Estimated by a model fitted to DFT

crystal & space group & case & functional & result \\
\hline
4H-carborundum & P6$_3$mc & sulfur-copper pair ($\mathrm{S_{Si}}$–$\mathrm{Cu_{i}}$) & ML-HSE06 & binding energy (positive if they attract) (S_Si(+2) + Cu_i(+1) → S_Si–Cu_i(+3)) -0.87 eV \\
monoclinic gallia & - & tellurium-copper pair ($\mathrm{Te_{O}}$–$\mathrm{Cu_{i}}$) & ML-estimated HSE06 & binding energy (positive if they attract) (Te_O(0) + Cu_i(-1) → Te_O–Cu_i(-1)) 0.62 eV \\
2H-WS2 & P63/mmc & Ni on W's site next to interstitial Cl & ML-predicted HSE06 & binding energy (positive if they attract) (Ni_W(-1) + Cl_i(+1) → Ni_W–Cl_i(0)) 1.23 eV \\
monoclinic HfO2 & P21/c & Al on Hf's site next to interstitial Cu & estimated HSE06 & binding energy (positive if they attract) (Al_Hf(0) + Cu_i(+2) → Al_Hf–Cu_i(+2)) 1.5 eV \\
zinc-blende CdTe & F-43m & B on Cd's site next to S on Te's site & ML-HSE06 & binding energy (positive if they attract) (B_Cd(+1) + S_Te(0) → B_Cd–S_Te(+1)) -0.17 eV \\
wurtzite gallium mononitride & - & lutetium-rhenium pair ($\mathrm{Lu_{Ga}}$–$\mathrm{Re_{Ga}}$) & ML-predicted HSE06 & binding energy (positive if they attract) (Fermi level at the valence band's top) 0.04 eV \\
bixbyite indium sesquioxide & Ia$\bar{3}$ & silver-scandium pair ($\mathrm{Ag_{In}}$–$\mathrm{Sc_{In}}$) & estimated HSE06 & binding energy (positive if they attract) (Fermi level at the host's own trapped hole's level) 0.07 eV \\
h-boron nitride & - & gallium-lithium pair ($\mathrm{Ga_{B}}$–$\mathrm{Li_{B}}$) & ML-HSE06 & binding energy (positive if they attract) (Ga_B(0) + Li_B(-2) → Ga_B–Li_B(-2)) 0.18 eV \\
α-quartz GeO2 & P3121 & Al on Ge's site next to P on O's site & surrogate HSE06 & binding energy (positive if they attract) (between neutral defects) 2.45 eV \\
β-trisilicon tetranitride & - & boron-zirconium pair ($\mathrm{B_{Si}}$–$\mathrm{Zr_{Si}}$) & estimated HSE06 & binding energy (positive if they attract) (B_Si(0) + Zr_Si(0) → B_Si–Zr_Si(0)) 0.45 eV \\
diamond cubic elemental silicon & Fd$\bar{3}$m & antimony-selenium pair ($\mathrm{Sb_{Si}}$–$\mathrm{Se_{Si}}$) & surrogate HSE06 & binding energy (positive if they attract) (Sb_Si(+1) + Se_Si(+1) → Sb_Si–Se_Si(+2)) -0.23 eV \\
alpha-germanium & - & copper-fluorine pair ($\mathrm{Cu_{i}}$–$\mathrm{F_{i}}$) & ML-estimated HSE06 & binding energy (positive if they attract) (Cu_i(+1) + F_i(-1) → Cu_i–F_i(0)) 0.46 eV \\
cubic zinc(II) sulfide & - & fluorine-vacancy pair ($\mathrm{F_{S}}$–$\mathrm{V_{S}}$) & surrogate HSE06 & binding energy (positive if they attract) (Fermi level at mid-gap) 0.38 eV \\
2H-MoS2 & P63/mmc & Y on Mo's site next to interstitial N & estimated HSE06 & binding energy (positive if they attract) (Y_Mo(-2) + N_i(0) → Y_Mo–N_i(-2)) 0.57 eV \\
alpha-quartz silicon(IV) oxide & - & hafnium-potassium pair ($\mathrm{Hf_{Si}}$–$\mathrm{K_{Si}}$) & surrogate HSE06 & binding energy (positive if they attract) (Hf_Si(0) + K_Si(+1) → Hf_Si–K_Si(+1)) 1.05 eV \\
corundum (aluminium oxide) & - & boron-oxygen pair ($\mathrm{B_{Al}}$–$\mathrm{O_{i}}$) & surrogate HSE06 & binding energy (positive if they attract) (B_Al(+1) + O_i(+1) → B_Al–O_i(+2)) 1.25 eV \\